Output of a DFT surrogate for known or invented materials (not first-principles results).

compound  symmetry  theory  result
ZnLaCu2Ge2  P-3m1  ML-r²SCAN  universal anisotropy index A^U 0.95
Pd3RhSe8  C2/m  ML-r2SCAN+rVV10  average interband ε₂ between 800 and 2500 nm 38.2
Zn3FeO4  Pmn21  ML-r2SCAN+U  vibrational free energy at 600 K -71 meV per atom
Ca3InAl  Cmcm  ML-r²SCAN  B 30 GPa